{"formula": "FeMnAl2", "sg": "P4/mmm, No. 123", "case": "(102) facet", "xc": "ML-r²SCAN", "E_vac − E_F [eV]": 4.59}
{"formula": "TaSe2/1L-WSi2N4", "xc": "ML-r2SCAN+rVV10", "energy per unit area to separate the interface into unrelaxed slabs [J m⁻²]": 0.31}